Estimates, from a fitted model

For each compound: ML-estimated compression modulus [GPa]; ML-estimated highest phonon frequency [cm⁻¹]; ML-estimated Young modulus [GPa]; ML-estimated enthalpy of formation from the elements [eV per atom]
Co0.38Mn0.62B2O4: 199 1217 244 -2.49
Zr2V: 95 239 63 -0.04
CsCuF3: 30.2 518 43.5 -2.37
FNi5P3 (space group P63/mcm): 168 457 163 -0.76
PO2 (space group Pa-3, No. 205): 21.0 1363 37.3 -2.15
YHWSe5: 29.7 1045 39.2 -0.79
V22Ni: 168 293 109 -0.05
Tl3V2SbH2Se9: 22.0 1020 22.9 -0.42
Na2V2CoO7: 61 931 65 -2.21
EuRhGa3: 82 244 103 -0.72
Ce4Be39: 110 890 239 -0.17
CaBi3: 43.8 129 34.8 -0.47
Nb3Sb6.37Te0.63: 104 254 167 -0.35
ErCl2: 27.0 271 38.9 -2.27
VGaNi: 158 279 181 -0.32
Al3Sc0.72Hf0.28 (space group Pm-3m, No. 221): 93 345 163 -0.46
RbSb5Pb2S15: 25.3 396 35.2 -0.35
Bi0.3Ni0.7Te2: 56 209 66 -0.22
Gd0.9Er0.1Pd3B0.44: 147 392 132 -0.80
TeP2: 27.2 461 48.1 -0.05
Ba12Ti3AlAs13: 38.1 328 55 -1.21
Y0.52Zr0.48F3.4: 52 643 90 -4.20
CaHfF6: 44.6 629 65 -4.10
Sr3Ga2P4: 53 349 79 -1.00